We used a machine-learned model to estimate what the named method would give for every value below; these are not calculations or measurements. Some random noise has been added.

Entry for the vacancy-dopant cluster Ge2V in Si (Fd-3m) (remark: all defects neutral): surrogate HSE06 total cluster binding energy = about 0.7 eV.
The neutral binding energy (referenced to the two isolated neutral defects, positive if pairing is favoured) obtained with surrogate HSE06 for O at an interstitial site and B at a site normally held by Si on neighbouring sites in SiGe, ordered as zinc blende (the real alloy is random) is 0.60 eV.
With surrogate HSE06, the defect-pair binding energy for F on the Ge sublattice and substitutional Se on the Ge site on neighbouring sites in SiGe, ordered as zinc blende (the real alloy is random) (remark: all defects neutral) is about 1.6 eV.
Surrogate HSE06 puts the pair binding energy (energy of the isolated neutral defects minus that of the neutral pair) for one Co atom in an interstitial position adjacent to Bi occupying one Ge site in germanium at 0.33 eV.
With the surrogate HSE06 functional, the neutral complex binding energy for Ca on the Ge sublattice as a nearest neighbour of the Nb-on-Si substitution in SiGe (F-43m) works out to about 3.2 eV.
The short answer is that the surrogate HSE06 interstitial-to-cluster binding energy for the vacancy-dopant cluster N4V in Ge with an interstitial Pt atom attached (remark: all defects neutral) is 0.78 eV.
The surrogate HSE06 neutral-pair binding energy for the nearest-neighbour configuration of interstitial vanadium and Ti at an interstitial site in silicon is about 0.90 eV.
In the surrogate HSE06 description of a vacancy with two S and two Sb on neighbouring lattice sites in Si (Fd-3m) (remark: all defects neutral), the cumulative binding energy is 8.62 eV.
If you need the binding energy (energy released when two neutral defects form a neutral pair) for the first-neighbour pair formed by Pd occupying one Si site and interstitial Zr in Si (Fd-3m), surrogate HSE06 gives 1.9 eV.
With surrogate HSE06, the neutral-interstitial binding energy for Zr at an interstitial site bound to a vacancy decorated with two Al on adjacent substitutional sites in Ge (Fd-3m) is 2.09 eV.
If surrogate HSE06 is used for silicon containing the Ru_i defect attached to a vacant site bordered by two Se in substitutional positions, the resulting trapping energy (energy released when the neutral cluster binds one more neutral interstitial) is about 1.96 eV.
For reference, the surrogate HSE06 neutral binding energy (referenced to the two isolated neutral defects, positive if pairing is favoured) for Si (Fd-3m) with one Cr atom in an interstitial position sitting right next to the Ta_Si substitutional defect is about 1.7 eV.
Using surrogate HSE06, we find that the pairing energy (isolated neutral defects minus neutral pair, positive if bound) for an interstitial Cl atom and substitutional Al on the Si site on neighbouring sites in silicon is 1.4 eV.
Within surrogate HSE06, the interstitial trapping energy (energy before capture minus energy after, neutral charge states throughout) for the C interstitial trapped by a complex of one vacancy and four N on adjoining lattice sites in Si (Fd-3m) comes to 1.8 eV.
Modelling an extra Nb atom between lattice sites immediately neighbouring an extra S atom between lattice sites in Ge with surrogate HSE06, one finds that the neutral-pair binding energy is 1.21 eV.
This section concerns SiGe, ordered as zinc blende (the real alloy is random) with one N atom in place of a host Si atom sitting right next to Co occupying one Ge site, whose pair stabilization energy (energy saved by combining two neutral defects into a neutral complex) in surrogate HSE06 is 1.47 eV.
Within the surrogate HSE06 approximation, the pairwise binding energy for SiGe with one Zr atom in place of a host Si atom sitting right next to a single Ta interstitial (remark: all defects neutral) takes the value 1.4 eV.
